Source of all values: a machine-learned model estimating the named method's output, not calculations or measurements. Some random noise has been added.

Evaluating the binding energy (positive if they attract) (between neutral defects) for a defect pair of substitutional titanium and substitutional gallium in diamond-cubic germanium with estimated HSE06 gives -0.2 eV.
In the estimated HSE06 description of the O–Ba complex (O_Ge–Ba_Ge) in diamond-cubic germanium, the complex binding energy (neutral defects, > 0 is attractive) is about 3.36 eV.
Method: estimated r2SCAN+rVV10; property: relaxed work of separation; structure: a layer of Pt(111) on a substrate of tetragonal zirconia-type ZrO₂(001) with 2.6e14 B atoms per square centimetre sandwiched between them (remark: this method failed a lab check: a work of adhesion's change between two substrates); value: 1.65 J/m².
At the estimated r2SCAN+rVV10 level, the relaxed film-substrate work of separation for Re(0001) in contact with TaN-terminated ε-TaN-type TaN(112̄1) across an interface containing 7.6 atoms of C per square nanometre (remark: this method has passed no lab check, and failed one on pairs that react) is 3.3 J/m².
Applied to the Cu/Si(111) heterointerface hosting a single Be atom replacing Si (remark: an idealized interface), estimated r2SCAN gives the bulk-to-interface segregation energy as -1.91 eV.
Estimated dopant segregation energy (best interface site relative to the semiconductor interior, negative if the interface is preferred) for the Lu₅Si₃/Ge(001) interface with Se occupying one Ge site (remark: an idealized interface) (estimated r2SCAN): -3.78 eV.
This section concerns a Hf interstitial complexed with the Mn interstitial in ferroelectric orthorhombic hafnium dioxide, whose complex binding energy (neutral defects, > 0 is attractive) in estimated HSE06 is about 0.42 eV.
When the interface between Ag(001) and Ti-terminated Ti₅Si₃(0001) containing H at a coverage of 2/3 ML (remark: not checked against measurements) is treated with estimated r2SCAN, the relaxed separation work is 1.3 J/m².
The estimated r2SCAN prediction for the segregation energy per dopant atom of an interstitial Cr atom at the interface of ScGe on Ge(001) (remark: an idealized interface) is -1.8 eV.
Note on the H interstitial paired with the Li interstitial in diamond-cubic germanium: association energy (neutral pair from neutral constituents, positive = bound) with estimated HSE06 is 1.1 eV.
Checked the estimated HSE06 binding energy (positive if they attract) (between neutral defects) for the complex formed by a substitutional niobium impurity and lithium in an interstitial position in silicon and got about 0.8 eV.
If estimated r2SCAN+rVV10 is used for Ag(111) on Ta₃N₅(011) with 11.6 Al atoms per square nanometre between them (remark: this method failed its lab check), the resulting work of separation (relaxed, with the impurity staying on whichever surface gives the lower energy) is 1.9 J/m².
System: a substitutional Ga atom at the interface that Si(111) forms with Y₃Ge₅ (remark: an idealized interface); functional: estimated r2SCAN; best-site segregation energy: -1.0 eV.
